crystal & symmetry & functional & DOS at E$_{F}$ [per eV per atom] \\
\hline
In$_{2}$Rh$_{3}$Tb & P$\bar{3}$m1 & ML-r2SCAN & 0.316 \\
LaIrSi & P2$_{1}$3 & ML-r2SCAN & 0.301 \\
LaIrMg$_{4}$ & Pmma & ML-r2SCAN & 0.555 \\
VGaSb & I41md & ML-r2SCAN+rVV10 & 0.391 \\
YCuSn$_{6}$Pd$_{4}$ & Pmmm & ML-r2SCAN & 0.376 \\
Sr2Pt4Sb3As & P-4m2 & ML-r2SCAN & 0.469 \\
IrP & Cmcm & ML-r2SCAN & 0.280 \\
V2Rh3Pt3 & Pm & ML-r2SCAN & 0.84 \\
Ta$_{4}$ZnSi & P4/mcc & ML-r2SCAN & 0.592 \\
VZnGa$_{2}$ & Pmm2 & ML-r2SCAN & 0.287 \\
IrPd$_{12}$Zn$_{3}$ & P4/mmm & ML-r2SCAN & 0.98 \\
Sc3Ag2Zn7 & R-3m & ML-r2SCAN & 0.610 \\
Y$_{4}$MgZn$_{4}$Ag$_{3}$ & I4/mcm & ML-r2SCAN & 0.676 \\
Mn$_{2}$AuAl & Fm$\bar{3}$m & ML-r2SCAN & 0.434 \\
Cu$_{2}$Sn$_{3}$PtAu$_{3}$ & Pmmn & ML-r2SCAN & 0.337 \\
Ba$_{2}$NiGe$_{2}$ & P$\bar{1}$ & ML-r2SCAN & 0.539 \\